Estimated by a model fitted to DFT

When the cubic CoSi(110)/A15 Nb3Te(110) interface is calculated with surrogate r2SCAN+rVV10, the ideal work of separation (W_sep) is 4.97 J m-2.
We ran surrogate r2SCAN+rVV10 on the cubic ScAs(100)/MgCu2-type HfMo2(110) interface and found that its ideal work of separation (W_sep) is 2.62 J m-2.
We ran surrogate r2SCAN+rVV10 on the rhombohedral CdCl2(0001)/tetragonal Ga2Te5(121) interface and found that its ideal work of separation (W_sep) is 0.19 J m-2.
When the inverse perovskite Ti3AlN(100)/cuprite Cu2O(110) interface is calculated with surrogate r2SCAN+rVV10 (remark: this method failed a lab check: work of separation), the ideal work of separation (W_sep) is 3.09 J m-2.
We ran surrogate r2SCAN+rVV10 on the body-centered cubic K(100)/tetragonal BaNb7O9(001) interface and found that its ideal work of separation (W_sep) is 0.97 J m-2.
When I4/mmm Pa(110) on Fm-3m CoSi2(110) is calculated with surrogate r2SCAN+rVV10, the ideal work of separation (W_sep) is 3.97 J m-2.
We ran surrogate r2SCAN+rVV10 on the tetragonal Sr2Nb5O9(001)/bct In(101) interface and found that its ideal work of separation (W_sep) is 0.91 J m-2.
We ran surrogate r2SCAN+rVV10 on Immm Nb3B4(001) on R-3m PtCoO2(0001) and found that its ideal work of separation (W_sep) is 6.48 J m-2.
When the orthorhombic ZrSi(001)/cubic SrMg(111) interface is calculated with surrogate r2SCAN+rVV10, the ideal work of separation (W_sep) is 1.94 J m-2.
When Au(111) on LiGaO2(010) is calculated with surrogate r2SCAN+rVV10 (remark: this method failed a lab check: a work of adhesion's change between two substrates), the separation work is 0.85 J m-2.
We ran surrogate r2SCAN+rVV10 on the face-centered cubic Al(100)/marcasite-type OsSb2(010) interface (remark: this method failed a lab check: work of separation) and found that its ideal work of separation (W_sep) is 1.81 J m-2.
When Pm-3m LiTl(110) on Fd-3m PrPt2(110) is calculated with surrogate r2SCAN+rVV10, the ideal work of separation (W_sep) is 2.14 J m-2.
When the cubic Ir3Ge7(100)/cubic YSe(100) interface is calculated with surrogate r2SCAN+rVV10, the ideal work of separation (W_sep) is 1.86 J m-2.
When the rhombohedral B6As(10-11)/monoclinic SrBiO3(010) interface is calculated with surrogate r2SCAN+rVV10, the ideal work of separation (W_sep) is 3.37 J m-2.
When the rhombohedral BaTiF6(11-20)/orthorhombic Ag2GeS3(100) interface is calculated with surrogate r2SCAN+rVV10, the ideal work of separation (W_sep) is 0.18 J m-2.
When P63/mmc Ti2AlN(0001) on R-3m HgIn(01-12) is calculated with surrogate r2SCAN+rVV10, the ideal work of separation (W_sep) is 3.18 J m-2.
When the body-centered cubic Ra(110)/trigonal TiTe2(0001) interface is calculated with surrogate r2SCAN+rVV10, the ideal work of separation (W_sep) is 1.1 J m-2.
When the tetragonal Ni3P(110)/hexagonal Tc(10-11) interface is calculated with surrogate r2SCAN+rVV10, the ideal work of separation (W_sep) is 4.05 J m-2.
When R3m NiS(02-21) on P-43m Cu3TaS4(110) is calculated with surrogate r2SCAN+rVV10 (remark: this method failed a lab check: work of separation), the ideal work of separation (W_sep) is 0.7 J m-2.
When the tetragonal Mo2N(001)/orthorhombic YF3(010) interface is calculated with surrogate r2SCAN+rVV10 (remark: this method failed a lab check: work of separation), the ideal work of separation (W_sep) is 0.79 J m-2.
When the hexagonal K3Sb(0001)/trigonal CaMg2Sb2(0001) interface is calculated with surrogate r2SCAN+rVV10, the ideal work of separation (W_sep) is 0.54 J m-2.
When the orthorhombic CaTi2O4(001)/triclinic Mg2V2O7(001) interface is calculated with surrogate r2SCAN+rVV10 (remark: this method failed a lab check: work of separation), the ideal work of separation (W_sep) is 2 J m-2.
We ran surrogate r2SCAN+rVV10 on Al(001) on PtCoO2(11−20) (remark: this method has passed no lab check, and failed one on pairs that react) and found that its separation work is 3.32 J m-2.
When the orthorhombic V3B4(110)/B32 LiGa(100) interface is calculated with surrogate r2SCAN+rVV10, the ideal work of separation (W_sep) is 2.75 J m-2.